ML-r2SCAN predicts that the (01-12) surface of Hf3O2 (space group R-3c) has a nitrogen adsorption energy calculated with the r²SCAN functional of -2.74 eV.
ML-r²SCAN+rVV10 gives melt-quenched amorphous Hf0.84N0.16 (density 2.444 g/cm³) (remark: a learned potential made the glass) a modulus of elasticity of 125 GPa.
ML-r²SCAN+rVV10 gives a BaMgF4 (010)/BaZnOS (010) stack (remark: this method failed a lab check) an interface separation energy of 0.52 J m-2.
ML-r2SCAN gives Ca and Ba on each other's sites in CaBaGeO4 (space group Pnma) (charge: 0) a formation energy of a pair of neighbouring anti-site defects of 0.98 eV.
ML-r²SCAN+rVV10 with HSE06 band edges predicts that R-3m Bi2Te2Se(0001) on I-42d CuInTe2(001) has a valence band offset (Bi2Te2Se relative to CuInTe2) of 0.06 eV.
ML-r²SCAN+rVV10 gives KNaCeCl6 (space group P-31c) an enthalpy of formation of -2.27 eV per atom.
ML-r²SCAN+rVV10 with HSE06 band edges predicts that monolayer antimonene on TiSe2 (remark: this method failed a lab check) has an electron injection barrier of 1.59 eV.
ML-r2SCAN predicts that the (100) facet of LaLi2N2O7 (space group No. 139) has a γ_surf of 0.29 J m-2.
ML-HSE06+SOC predicts that GaP0.25Sb0.75/In0.5625Ga0.4375As on InP(001) (remark: this method failed a lab check) has a valence band offset (GaP0.25Sb0.75 relative to In0.5625Ga0.4375As) of 0.52 eV.
ML-r²SCAN with HSE06 band edges predicts that Si (110) contacted by Nb3In, with Sr segregated at the interface (remark: this method failed a lab check) has an electron injection barrier of 0.30 eV.
ML-r2SCAN predicts that Ca2LaRh4As3 (space group P-4m2) has a plasma energy of 2.58 eV.
ML-PBEsol gives YTa3N6 (space group P21/m) an estimated electronic band gap of 0.41 eV.
ML-HSE06 gives Sn5PrBSeO11 (space group No. 36) (remark: 4f levels left out) an estimated electronic band gap of 2.24 eV.
ML-r²SCAN+rVV10 with HSE06 band edges gives monolayer GaTe on Pd(100) (remark: this method failed a lab check) an electron injection barrier of 0.98 eV.
ML-r2SCAN gives the (102) facet of TiZr3Ge (space group No. 62) a WF of 3.63 eV.
ML-r²SCAN+rVV10 predicts that ZnSb6Te10 (space group R-3m) has a hole eff. mass of 0.205 m₀.
an ML model of the study of adsorption in HSE06 (starting from r²SCAN+rVV10's structures) predicts that the (10-1) facet of Sc3CO2 (space group No. 15) has a HSE06-calculated hydrogen adsorption energy ΔE_H of -0.05 eV.
ML-PBEsol gives the (30-31) surface of Zr9Ti3Ge8 (space group P-6m2) a WF of 3.89 eV.
ML-r2SCAN gives Zn17Ho2 (space group No. 166) a compression modulus of 97 GPa.
ML-r²SCAN+rVV10 predicts that the (110) facet of Sn2Ni6B (space group No. 225) has a WF of 4.71 eV.
ML-r2SCAN gives WSb2O6 (space group No. 14) a compression modulus of 38.6 GPa.
ML-r²SCAN+U gives CuErO2 (space group No. 13) a compression modulus of 129 GPa.
ML-r²SCAN+rVV10 gives ThCsO3Cl (space group No. 62) an estimated electronic band gap of 3.30 eV.
ML-r²SCAN+rVV10 predicts that melt-quenched amorphous Si0.52Bi0.32Zr0.09B0.07O1.805 (remark: a learned potential made the glass) has a density (d) of 4.81 g/cm³.
ML-PBEsol gives Ti4MoTe4 (space group I4/m) a compression modulus of 67 GPa.
ML-r2SCAN predicts that HgCd3F8 (space group No. 139) has a static dielectric constant of 8.9.
ML-r²SCAN+rVV10 gives paired Bi-on-Mn and Mn-on-Bi antisites in trigonal MnBi2Se4 (charge: 0) a formation energy of a pair of neighbouring anti-site defects of 0.36 eV.
ML-r²SCAN+rVV10 predicts that AuIrSc2 (space group No. 225) has an estimated electronic band gap of 0.00 eV.
ML-r2SCAN predicts that Ag with Mg in solid solution (600 K) has a Gibbs free energy of grain boundary segregation of -0.14 eV.
ML-r²SCAN+rVV10 predicts that C10F4O2S4 (space group No. 2) has a hole eff. mass of 3.3 m₀.
ML-r²SCAN with HSE06 band edges gives tellurium substituting for sulfur (TeS) in CuSCN (space group No. 160) (remark: further charges may be stable) a charge-state transition level (0/-) referenced to the VBM of 2.33 eV.
ML-r²SCAN+U predicts that La12Mo11O36 (space group P1) has an enthalpy of formation of -2.93 eV per atom.